Predictions of a model fitted to DFT for known or invented materials (not simulated directly)

[ML-DFT-r2SCAN] Mo4P3Te2 (R-3m): shear modulus of elasticity = 40.6 GPa
[ML-DFT-r2SCAN] Fe3C2O (P-4m2): shear modulus of elasticity = 64 GPa
[ML-DFT-r2SCAN] AgBiCl4 (P2/c): shear modulus of elasticity = 6.8 GPa
[ML-DFT-r2SCAN] Li4KS8 (R-3m): shear modulus of elasticity = 11.3 GPa
[ML-r2SCAN+rVV10] Bi11InCd2BaRb (C2/m): shear modulus of elasticity = 10.0 GPa
[ML-DFT-r2SCAN] Ta2Ba2O7 (Cmc21): shear modulus of elasticity = 57 GPa
[ML-DFT-r2SCAN] InRuMg2N (P1): shear modulus of elasticity = 51 GPa
[ML-DFT-r2SCAN] W3RhNb4 (C2/m): shear modulus of elasticity = 87 GPa